# Values estimated by a neural network for real and hypothetical materials

When Ag2In2Te3S (space group C2) is calculated with ML-r2SCAN and r2SCAN+rVV10, the electronic part of the polarisability (αel) is 43.6 Å³ per formula unit.
When C6H15Cl3N3Sc (space group P21/m, #11) is calculated with ML-HSE06 hybrid DFT, the electronic part of the polarisability (αel) is 24.1 Å³ per formula unit.
When Y6Hf3Ti2B9Pb2O33 (space group C2/c, #15) is calculated with ML-r2SCAN+U and HSE06, the electronic part of the polarisability (αel) is 51.4 Å³ per formula unit.
When Ca4V6O19 (space group P-1, #2) is calculated with ML-r2SCAN meta-GGA, the electronic part of the polarisability (αel) is 48.2 Å³ per formula unit.